Machine-learning estimates, not calculations

Q: What does ML-r²SCAN+rVV10 give for Fm-3m ScN(100) on Fm-3m AgBr(100)?
A: The work of separation is 0.64 J/m^2.

Task: estimate the ML-r²SCAN+rVV10 result for Fm-3m Fe3Al(100) on Fm-3m TiC(100).
Answer: work of separation 3.5 J/m^2

Task: estimate the ML-r²SCAN+rVV10 result for the Pt$_3$Te$_4$(0001) [R$\bar{3}$m]/Cu(111) [Fm$\bar{3}$m] interface.
Answer: work of separation 1.49 J/m^2

Task: estimate the ML-r²SCAN+rVV10 result for Pnnm CrB4(101) on Fddd Sc2S3(001) (remark: this method failed a lab check: work of separation).
Answer: work of separation 1.25 J/m^2

Q: What does ML-r²SCAN+rVV10 give for the Ni$_3$N(0001) [P6$_3$22]/Ta$_5$B$_6$(010) [Cmmm] interface?
A: The work of separation is 6.25 J/m^2.

Task: estimate the ML-r²SCAN+rVV10 result for the Ta(110) [Im$\bar{3}$m]/RbLuS$_2$(10$\bar{1}$4) [R$\bar{3}$m] interface (remark: this method failed a lab check: work of separation).
Answer: work of separation 1.2 J/m^2

Task: estimate the ML-r²SCAN+rVV10 result for P4/nmm ZrSiS(001) on Pm-3m TbHg(110).
Answer: work of separation 1.52 J/m^2

Task: estimate the ML-r²SCAN+rVV10 result for the Hf(0001) [P6$_3$/mmc]/TiTc(111) [Pm$\bar{3}$m] interface.
Answer: work of separation 4.75 J/m^2